Within ML-DFT-HSE06, SrLa2Se4 (I-42d) is found to have an estimated energy gap of 2.68 eV.
Within an ML model of a dielectric-dependent hybrid + spin-orbit coupling, the β-Al$_{0.5}$In$_{0.5}$GaO$_{3}$–β-AlIn$_{0.5}$Ga$_{0.5}$O$_{3}$ heterointerface, ($\bar{2}$01) orientation, at the in-plane lattice constant of β-Al$_{0.75}$Ga$_{1.25}$O$_{3}$ (remark: this method failed a lab check) is found to have an E$_{c}$(second layer) - E$_{c}$(first layer) of 0.19 eV.
Within ML-DFT-HSE06, Na2SrZn2O4 (C2/m) is found to have an estimated energy gap of 3.18 eV.
Tb2Sn3Al (Cm) was studied in ML-DFT-r2SCAN, where its E$_{f}$ equals -0.58 eV atom⁻¹.
Na$_{8}$Au$_{2}$Te$_{5}$Br$_{2}$Cl$_{28}$ (P$\bar{1}$) was studied in ML-r2SCAN+rVV10, where its rigidity modulus equals 6.2 GPa.
crystalline IrN on a-ZrO$_{2}$ was studied in ML-DFT-r2SCAN (remark: a learned potential made the glass; this method failed a lab check), where its metal gate effective work function equals 4.56 eV.
Within ML-TASK, Ca$_{2}$SiO$_{4}$ (I4/mmm) is found to have an estimated energy gap of 6.31 eV.
Within ML-DFT-r2SCAN, crystalline HfZrN$_{2}$ on a-HfSiO$_{4}$ (remark: a learned potential made the glass) is found to have a work of separation with slabs frozen at the interface geometry of 0.87 J/m².